Machine-learning estimates, not calculations

Calculations on a defect pair of Hf-site Sc and Hf-site Cu in monoclinic HfO2 with surrogate HSE06 (remark: shallow levels aren't counted) yield a transition level above valence band (-2/-3) of 2.24 eV. With ML-HSE06, we obtain for a defect pair of Mg-site Y and Mg-site As in B1 MgO (remark: shallow levels aren't counted) a transition level above valence band (0/-2) of 6.1 eV. With ML-predicted HSE06, we obtain for a defect pair of Si-site Ti and Zr-site La in ZrSiO4 [I41/amd, #141] (remark: shallow levels aren't counted) a transition level above valence band (+1/0) of 0.2 eV. Calculations on a defect pair of the vanadium interstitial and the Li interstitial in 4H-SiC with ML-estimated HSE06 (remark: shallow levels aren't counted) yield a transition level above valence band (+2/+1) of 1.76 eV.